* AgMg<sub>2</sub>AsS<sub>4</sub> in I-42m, V<sub>Mg</sub>: ML-r2SCAN with HSE06 band edges (remark: further charges may be stable) trap level E<sub>t</sub> − E<sub>v</sub> (-1/0) 0.7 eV
* B2InSbO6 in Fm-3m, C on O's site: ML-DD-RSH-CAM (remark: further charges may be stable) trap level E<sub>t</sub> − E<sub>v</sub> (-1/0) 2.2 eV